Within ML-r²SCAN, GdCu2 in No. 191 is found to have an electrical resistivity at 300 K of 19.6 μΩ·cm.

Within ML-r²SCAN, Tb16FeP15 in No. 229 is found to have an E_f of -1.69 eV/atom.